Machine-learning estimates, not calculations

| Crystal | Space group | System | Theory | Hopping barrier for long-range diffusion [eV] |
|---|---|---|---|---|
| SiC | P63mc | +1 state of mobile interstitial In, 4H | ML-estimated r2SCAN | 2.21 |